Values estimated by a neural network for real and hypothetical materials:

MgB₂ (0001) (P6/mmm) grown on Bi₂Se₃O₁₀ (100) (C2/c) / ML-r2SCAN+rVV10 / interface dipole: -1.21 eV
NbAs₂ (10-1) (C2/m) grown on BaTiO₃ (100) (Amm2) / ML-r2SCAN+rVV10 / interface dipole: 0.68 eV